Estimated by a model fitted to DFT

At the estimated r2SCAN+rVV10 level, PtAl(110) on top of PbBrF(001) (remark: this method failed a lab check: work of separation) shows a work of separation W$_{sep}$ of 0.56 J m⁻².
According to estimated r2SCAN+rVV10, CaAg(111) on top of Pt(111) has a work of separation W$_{sep}$ of 3.34 J m⁻².
According to estimated r2SCAN+rVV10, R-3c LaCuO3(01-12) on Pn-3m Ag2O(100) (remark: this method failed a lab check: work of separation) has a work of separation W$_{sep}$ of 1.52 J m⁻².
At the estimated r2SCAN+rVV10 level, Fm-3m NdSb(100) on P4/mbm Nb3B2(110) shows a work of separation W$_{sep}$ of 2.4 J m⁻².
At the estimated r2SCAN+rVV10 level, Fm-3m Pd(110) on P63/mmc MoTe2(0001) (remark: this method failed a lab check: work of separation) shows a work of separation W$_{sep}$ of 1.62 J m⁻².
According to estimated r2SCAN+rVV10, Ta$_{4}$N$_{5}$(001) on top of Pt$_{2}$Ge(10$\bar{1}$0) has a work of separation W$_{sep}$ of 2.45 J m⁻².
At the estimated r2SCAN+rVV10 level, P63/mmc Zn(10-10) on I-42d CuBSe2(101) (remark: this method failed a lab check: work of separation) shows a work of separation W$_{sep}$ of 1.12 J m⁻².
At the estimated r2SCAN+rVV10 level, Sn(101) on top of ZrB$_{2}$(10$\bar{1}$1) shows a work of separation W$_{sep}$ of 2.07 J m⁻².
According to estimated r2SCAN+rVV10, Hf$_{5}$Ge$_{3}$(10$\bar{1}$1) on top of CaI$_{2}$(0001) (remark: this method failed a lab check: work of separation) has a work of separation W$_{sep}$ of 0.31 J m⁻².
According to estimated r2SCAN+rVV10, Ni$_{5}$Ge$_{3}$(110) on top of BiCuS$_{2}$(001) (remark: this method failed a lab check: work of separation) has a work of separation W$_{sep}$ of 1.43 J m⁻².
According to estimated r2SCAN+rVV10, hexagonal Co(0001) on top of TiC(100) has a work of separation W$_{sep}$ of 3.47 J m⁻².
According to estimated r2SCAN+rVV10, Al(111) on top of NdHg(110) has a work of separation W$_{sep}$ of 1.82 J m⁻².